Rough figures, taken from calculations and perturbed at random.

The approximate r2SCAN (VASP, unrelaxed, k points: 4, spin orbit: False) shift in the Schottky barrier for electrons for a substitutional tin impurity at the amorphous-Hf0.50Si0.50-on-Si contact (sample 3, atomic plane 1, Si site 2, first shell of 3 Hf and 3 Si) is about 0.15 eV.
The shift in the Schottky barrier for electrons for Sb for Ge in the film (site 7, with 4 Ti and 2 Ge as neighbours) at a contact of amorphous Ti0.33(Si,Ge)0.67 on Si0.5Ge0.5, sample 1, according to approximate r2SCAN (VASP, relaxed), is 0.0 eV.
The shift in the Schottky barrier for electrons for S for Si in the film (site 3, with 5 Ti and 2 Si as neighbours) at a contact of amorphous Ti0.50Si0.50 on Si, sample 3, according to approximate r2SCAN (VASP, relaxed), is -0.15 eV.
Entry for As for Ge in the film (site 5, with 5 Ti, 1 Ge and 1 Si as neighbours) at a contact of amorphous Ti0.33(Si,Ge)0.67 on Si0.5Ge0.5, sample 2: approximate r2SCAN (VASP, unrelaxed, cells: 4, k points: 2) shift in the Schottky barrier for electrons = about 0.0 eV.
The entry for B substituting for Si in plane 1 (site 1, 4 Si neighbors) at the a-Ni0.50Si0.50/Si interface, sample 3 records the approximate HSE06 (Ansatz, unrelaxed, k points: 3) shift in the Schottky barrier for electrons as 0.21 eV.
With approximate r2SCAN (VASP, relaxed, force limit: 0.015, k points: 3), the shift in the Schottky barrier for electrons for a substitutional selenium impurity at the amorphous-Ti0.50Si0.50-on-Si contact (sample 14, atomic plane 2, Si site 2, first shell of 2 Ti and 3 Si) is about 0.20 eV.
